Estimated by a model fitted to DFT

| crystal | symmetry | system | functional | remark | charge-state transition level (0/+) referenced to the VBM [eV] |
|---|---|---|---|---|---|
| Si2N2O | Cmc21 | Nb on Si's site next to interstitial Na | ML-hybrid DFT (HSE06) | shallow levels aren't counted | 3.36 |